# Neural-network predictions for real and hypothetical materials

Ba6UW2Au9O18 (#44) was studied in ML-r2SCAN+U shifted to the HSE06 gap, where its Abbe no. equals 10.5.
Co(CH4N2S)2(SCN)2 (#2) was studied in ML-r2SCAN+rVV10 and HSE06, where its I_IR of the strongest band equals 5260 km/mol.